{"compound": "hexagonal Sc8Be3Fe2P6Pd24", "space_group": "P-62m, hexagonal", "method": "an ML model of the bands' velocities (r²SCAN, with PBEsol's spin-orbit correction)", "r2SCAN plasma frequency [eV]": 2.10}
{"compound": "orthorhombic CaTi2Ga5", "space_group": "Immm, orthorhombic", "method": "ML-r²SCAN", "bare plasma frequency ωpl [eV]": 3.03}
{"compound": "tetragonal SnAu2Al4Si", "space_group": "P4/nmm, tetragonal", "method": "ML-r²SCAN", "bare plasma frequency ωpl [eV]": 5.15}
{"compound": "rhombohedral LiMgZnNb4N7", "space_group": "R3m, rhombohedral", "method": "ML-r²SCAN", "bare plasma frequency ωpl [eV]": 2.91}
{"compound": "orthorhombic Ca3In3Ag2P2PtRh", "space_group": "Pmm2, orthorhombic", "method": "ML-r²SCAN", "bare plasma frequency ωpl [eV]": 3.75}
{"compound": "Zr4BSe", "space_group": "I4/mcm", "method": "ML-r²SCAN", "bare plasma frequency ωpl [eV]": 2.88}
{"compound": "tetragonal Sn2SbSe", "space_group": "P4/mmm, tetragonal", "method": "ML-r²SCAN+rVV10", "bare plasma frequency ωpl [eV]": 5.68}
{"compound": "hexagonal YRh3Sb2", "space_group": "P6_3/mmc, hexagonal", "method": "ML-r²SCAN", "bare plasma frequency ωpl [eV]": 3.83}
{"compound": "tetragonal Mg4NiRh", "space_group": "I422, tetragonal", "method": "ML-r²SCAN", "bare plasma frequency ωpl [eV]": 4.66}
{"compound": "rhombohedral Sr3IrO", "space_group": "R-3, rhombohedral", "method": "ML-r²SCAN", "bare plasma frequency ωpl [eV]": 1.99}
{"compound": "trigonal Cu2Se3", "space_group": "P-3m1, trigonal", "method": "an ML model of the bands' velocities (r²SCAN, with PBEsol's spin-orbit correction)", "r2SCAN plasma frequency [eV]": 4.32}
{"compound": "rhombohedral PdZnAl2", "space_group": "R-3m, rhombohedral", "method": "ML-r²SCAN", "bare plasma frequency ωpl [eV]": 6.22}
{"compound": "tetragonal Mn2Ni9Ir", "space_group": "P4/mmm, tetragonal", "method": "ML-r²SCAN", "bare plasma frequency ωpl [eV]": 4.94}
{"compound": "hexagonal Sr3LaSi2Ga6", "space_group": "P6/mmm, hexagonal", "method": "ML-r²SCAN", "bare plasma frequency ωpl [eV]": 3.09}
{"compound": "GaMn3O4", "space_group": "Pmmm", "method": "ML-r²SCAN", "bare plasma frequency ωpl [eV]": 2.44}
{"compound": "tetragonal MnFeNi6", "space_group": "I4/mmm, tetragonal", "method": "ML-r²SCAN", "bare plasma frequency ωpl [eV]": 5.89}
{"compound": "tetragonal Sr2AgAu4Si3", "space_group": "P-4m2, tetragonal", "method": "ML-r²SCAN", "bare plasma frequency ωpl [eV]": 4.69}
{"compound": "triclinic SrLaAl18Fe4", "space_group": "P-1, triclinic", "method": "ML-r²SCAN", "bare plasma frequency ωpl [eV]": 2.09}
{"compound": "Sc4Ga2Si2PtRh", "space_group": "P-3c1", "method": "ML-r²SCAN", "bare plasma frequency ωpl [eV]": 2.62}
{"compound": "tetragonal Mg2RhPd6", "space_group": "P4_12_12, tetragonal", "method": "ML-r²SCAN", "bare plasma frequency ωpl [eV]": 3.75}
{"compound": "hexagonal LaPd2In", "space_group": "P6_3/mmc, hexagonal", "method": "ML-r²SCAN", "bare plasma frequency ωpl [eV]": 4.84}
{"compound": "orthorhombic Ga3GeO6", "space_group": "Cmc2_1, orthorhombic", "method": "ML-r²SCAN", "r2SCAN plasma frequency [eV]": 2.67}
{"compound": "Sr2YbTiO6", "space_group": "Fm-3m", "method": "ML-r²SCAN", "bare plasma frequency ωpl [eV]": 1.56}
{"compound": "tetragonal Y5GeSe4", "space_group": "I4/m, tetragonal", "method": "ML-r²SCAN", "bare plasma frequency ωpl [eV]": 4.69}